Within ML-r²SCAN, the (01-12) surface of BaAl2O4 in R-3m is found to have a surface energy per unit area of 0.95 J/m2.
Within ML-r2SCAN with HSE06's shift, amorphous Hf-B-La-O (cation ratio Hf:B:La = 73:15:12) (remark: a learned potential made the glass; this method failed a lab check) is found to have a predicted Tauc bandgap Eg of 5.60 eV.